Calculated results with some random noise added

HfZrO4 [No. 7], complex formed by Ga incorporated on the Hf sublattice and an O-site vacancy (GaHf–VO), alloy with ordered site occupancy by approximate HSE06 → trap level Et − Ev (2+/1+) 0.63 eV